Estimated by a model fitted to DFT

compound  functional  remark  result
ScAl3(110) grown on MgPd(100)  ML-predicted r2SCAN+rVV10  -  work of separation (WoS) 3.6 J/m2
TaSe3(10-1) grown on Co2FeAl(111)  ML-predicted r2SCAN+rVV10  -  work of separation (WoS) 1.9 J/m2
Ba(110) on W2C(111) (ζ-Fe2N structure)  ML-predicted r2SCAN+rVV10  this method has passed no lab check, and failed one on pairs that react  interfacial cleavage energy 2 J/m2
Hf(10-11) grown on CuRhO2(01-12)  ML-predicted r2SCAN+rVV10  this method failed a lab check: work of separation  work of separation (WoS) 4.5 J/m2
Nb4O5(201) grown on Yb(111)  ML-predicted r2SCAN+rVV10  -  work of separation (WoS) 1.9 J/m2
PdGe(111) grown on Si3Ge(210) [diamond structure (310)]  ML-predicted r2SCAN+rVV10  this method failed a lab check: work of separation  work of separation (WoS) 2.1 J/m2
BaZnO2(10-10) grown on SrZnO2(001)  ML-predicted r2SCAN+rVV10  -  work of separation (WoS) 1.9 J/m2
Nd(0001) grown on K3Bi(0001)  ML-predicted r2SCAN+rVV10  this method failed a lab check: work of separation  work of separation (WoS) 0.4 J/m2
NiAl(110) deposited on TaB(101)  ML-predicted r2SCAN+rVV10  this method has passed no lab check, and failed one on pairs that react  interfacial cleavage energy 3.5 J/m2
Cmcm Zr3AlN(010) on P3121 BaZnO2(10-10)  ML-predicted r2SCAN+rVV10  this method failed a lab check: work of separation  work of separation (WoS) 3.1 J/m2
NbGa3(101) grown on Sr(10-10)  ML-predicted r2SCAN+rVV10  -  work of separation (WoS) 2 J/m2
Lu(0001) grown on Zr2Se(010)  ML-predicted r2SCAN+rVV10  -  work of separation (WoS) 2.8 J/m2
Pnma SrRuO3(010) on Pm-3m Sr3SnO(100)  ML-predicted r2SCAN+rVV10  -  work of separation (WoS) 3 J/m2
Fm-3m Al(100) on Pbam PbZrO3(011)  ML-predicted r2SCAN+rVV10  this method failed a lab check: work of separation  work of separation (WoS) 1.5 J/m2
P(010) grown on SrMg2As2(0001)  ML-predicted r2SCAN+rVV10  -  work of separation (WoS) 0.6 J/m2
In(101) deposited on TiSi(110)  ML-predicted r2SCAN+rVV10  this method has passed no lab check, and failed one on pairs that react  interfacial cleavage energy 1.5 J/m2
Zr(0001) on LaAlO3(10−14) (rhombohedral perovskite structure)  ML-predicted r2SCAN+rVV10  this method failed a lab check: a work of adhesion's change between two substrates  interfacial cleavage energy 2.4 J/m2
W2C(101) grown on ScB2(10-11)  ML-predicted r2SCAN+rVV10  -  work of separation (WoS) 4.2 J/m2
FePt(101) grown on Pb(100)  ML-predicted r2SCAN+rVV10  -  work of separation (WoS) 2 J/m2
Fe4N(100) grown on MgGeN2(010)  ML-predicted r2SCAN+rVV10  this method failed a lab check: work of separation  work of separation (WoS) 3 J/m2
Be(0001) deposited on B2O3(01−11)  ML-predicted r2SCAN+rVV10  this method failed a lab check: a work of adhesion's change between two substrates  interfacial cleavage energy 0.2 J/m2
R-3 CrI3(0001) on P-3m1 MgAl2C2(0001)  ML-predicted r2SCAN+rVV10  -  work of separation (WoS) 0.5 J/m2
ScN(100) grown on ZnO(0001)A  ML-predicted r2SCAN+rVV10  -  work of separation (WoS) 2 J/m2
Hf3Ge2(111) grown on K2MgH4(001)  ML-predicted r2SCAN+rVV10  this method failed a lab check: work of separation  work of separation (WoS) 0.7 J/m2